# Output of a DFT surrogate for possibly hypothetical materials (not first-principles results)

Within ML-r²SCAN, with HSE06's ε∞, SrMnOS (Pnma) is found to have a static permittivity of 9.3. Ag3VS4 (C2/c) was studied in ML-DFT (r2SCAN), where its static permittivity equals 8.2. Li2CdSiO4 (I-42m) was studied in ML-DFT (r2SCAN), where its static permittivity equals 7.6. LiGdGeO4 (Pnma) was studied in ML-r²SCAN and HSE06, where its static permittivity equals 11.7. Within ML-r²SCAN and r²SCAN+rVV10, Li8AsCl5 (P-6m2) is found to have a static permittivity of 8.4. MnSn3O8 (Iba2) was studied in ML-r²SCAN+U and HSE06, where its static permittivity equals 13.5. Within ML-PBEsol+U, AlCo10BO16 (P1) is found to have a static permittivity of 11.8. Fe2(WO4)3 (R-3) was studied in ML-r²SCAN+U and HSE06, where its static permittivity equals 8.2. Within ML-DFT (r2SCAN), Ca3DyAlO6 (R-3c) is found to have a static permittivity of 17.5. Within ML-DFT (r2SCAN), LaAgPoO (P4/nmm) is found to have a static permittivity of 22.4. Li2PbS2 (P4/nmm) was studied in ML-DFT (r2SCAN), where its static permittivity equals 67. Within ML-DFT (r2SCAN), Fe2TiO5 (Pnma) is found to have a static permittivity of 24.9. Within ML-r²SCAN and PBEsol+U, La6MnRh2S14 (P3) is found to have a static permittivity of 25.0. C4O5 (P-3m1) was studied in ML-r²SCAN and PBEsol+U, where its static permittivity equals 4.05. Within ML-hybrid DFT (HSE06), Hf3TiNb4O12N4 (P1) is found to have a static permittivity of 26.9. ScAsO4 (Cmmm) was studied in ML-PBEsol+U, where its static permittivity equals 24.5. Within ML-r²SCAN and r²SCAN+rVV10, Tb6CdBi2S13 (R-3) is found to have a static permittivity of 19.6. Within ML-DFT (r2SCAN), Ba4Co2SnO8 (P2/c) is found to have a static permittivity of 17.8. Within ML-r²SCAN+U, with HSE06's ε∞, Mn2PdO4 (Pnma) is found to have a static permittivity of 15.7. Within ML-hybrid DFT (HSE06), KSnIO6 (P312) is found to have a static permittivity of 6.6. La7Y8TlGa16O48 (Cm) was studied in ML-DFT (r2SCAN), where its static permittivity equals 22.5. Within ML-PBEsol+U, Sr2YMnO5 (Cmcm) is found to have a static permittivity of 19.7. Na2MgBr4 (Pbam) was studied in ML-r²SCAN and r²SCAN+rVV10, where its static permittivity equals 7.5. Within ML-r²SCAN+U and HSE06, NaCr3O8 (C2/m) is found to have a static permittivity of 7.7.